Machine-learning estimates, not calculations

{"formula": "bulk 2H-WSe2", "case": "Sc at a site normally held by W and As occupying one Se site on neighbouring sites", "xc": "surrogate HSE06", "remark": "shallow levels aren't counted", "position of the -1/-2 level above the VBM [eV]": 0.77}